| crystal | space group | functional | hole effective mass [m_e] |
|---|---|---|---|
| triclinic Br1 Cl3 K1 | P1 | ML-r2SCAN+rVV10 | 4.0 |